# Approximate values from a learned model for possibly hypothetical materials

[ML-r2SCAN+rVV10] PdGeO3 in C2/m, #12: hole density-of-states effective mass = 5.7 m0
[ML-r2SCAN] BaY2TiO6 in C2/m, #12: hole density-of-states effective mass = 4.0 m0
[ML-r2SCAN] BaLuClO6 in P-31c, #163: hole density-of-states effective mass = 6.9 m0
[ML-r2SCAN+rVV10] H3Se5S10N3F12 in Cc, #9: hole density-of-states effective mass = 6.8 m0
[ML-r2SCAN+rVV10] O18H10MnN6Zn in Pnnm: hole density-of-states effective mass = 10.7 m0
[ML-r2SCAN+U] Ba2Ni3Hg6O12F4 in P21, #4: hole density-of-states effective mass = 5.3 m0
[ML-r2SCAN+U] RbCoP2O7 in P21/c, #14: hole density-of-states effective mass = 9.8 m0
[ML-r2SCAN+rVV10] Np2SiGe7Br8O17 in Pn-3m, #224: hole density-of-states effective mass = 15.1 m0
[ML-r2SCAN+rVV10] C12H7F3 in P-1: hole density-of-states effective mass = 6.9 m0
[ML-r2SCAN+rVV10] KSbBrCl3F2 in P42/m: hole density-of-states effective mass = 7.8 m0
[ML-r2SCAN] Cu2C5PH4SCl in Pc, #7: hole density-of-states effective mass = 5.6 m0
[ML-r2SCAN] Cs2Sr(CO3)2 in Pmn21, #31: hole density-of-states effective mass = 8.1 m0
[ML-r2SCAN] RbBi(SeO4)2 in C2/m, #12: hole density-of-states effective mass = 6.6 m0
[ML-r2SCAN] Cu2TiO4 in I41/amd, #141: hole density-of-states effective mass = 7.2 m0
[ML-r2SCAN+U] Rb2CdCaI6 in Fm-3m, #225: hole density-of-states effective mass = 5.2 m0
[ML-r2SCAN] LiPr2RuO6 in Pbca, #61: hole density-of-states effective mass = 8.4 m0
[ML-r2SCAN+rVV10] NaSO2Br in Pmmn, #59: hole density-of-states effective mass = 6.5 m0
[ML-r2SCAN+rVV10] SbAuBr3Cl11 in P-1: hole density-of-states effective mass = 7.1 m0
[ML-r2SCAN] scheelite-type CsReO4: hole density-of-states effective mass = 21.3 m0
[ML-r2SCAN+rVV10] Si5HF4N in Pnma, #62: hole density-of-states effective mass = 3.24 m0
[ML-r2SCAN+rVV10] In12H9FOS2 in P21: hole density-of-states effective mass = 2.18 m0
[ML-r2SCAN] BiTiTaO6 in P-31c, #163: hole density-of-states effective mass = 0.44 m0
[ML-r2SCAN+rVV10] Li2CaPuCl8 in P-1, #2: hole density-of-states effective mass = 4.6 m0
[ML-r2SCAN] Cs2Sc2Ga2O7 in P-31m, #162: hole density-of-states effective mass = 7.3 m0
[ML-r2SCAN] Na3Sr2ZnAg3SbF9 in P-1, #2: hole density-of-states effective mass = 3.23 m0
[ML-r2SCAN] BaCaO2 in R-3m, #166: hole density-of-states effective mass = 3.47 m0
[ML-r2SCAN+rVV10] C9H12CuF2O7 in P-1, #2: hole density-of-states effective mass = 11.1 m0
[ML-r2SCAN+rVV10] Ge2Te3 in C2/c, #15: hole density-of-states effective mass = 1.36 m0
[ML-r2SCAN+U] Ba2ZrWO6 in I4/mmm: hole density-of-states effective mass = 7.2 m0
[ML-r2SCAN+rVV10] Cs3LiPu2Se6 in C2/m: hole density-of-states effective mass = 3.11 m0
[ML-r2SCAN] CuMgF4 in I4/mcm, #140: hole density-of-states effective mass = 22.2 m0
[ML-r2SCAN+U] Ca3YTlO6 in C2/c, #15: hole density-of-states effective mass = 4.8 m0